La$_{2}$RhSn$_{8}$ (P4/mmm, #123) / ML-r²SCAN / bare plasma frequency ω$_{pl}$ 3.82 eV
Rb$_{3}$AuO(110)/La$_{2}$Hf$_{2}$O$_{7}$(110) / ML-r2SCAN+rVV10 with HSE06 band edges / valence band step from La$_{2}$Hf$_{2}$O$_{7}$ to Rb$_{3}$AuO 2.50 eV
Cs$_{2}$B$_{3}$ON$_{3}$ (P321, #150), Cs_N–N_Cs double antisite, charge: 0 / ML-r²SCAN / antisite pair formation energy (nearby sites) 6.91 eV
Sr0.5Pb0.5HfO3/KTaO3 on PrScO3(001) / an ML model of a dielectric-dependent hybrid+SOC (remark: this method failed a lab check) / conduction band step from Sr$_{0.5}$Pb$_{0.5}$HfO$_{3}$ to KTaO$_{3}$ -1.33 eV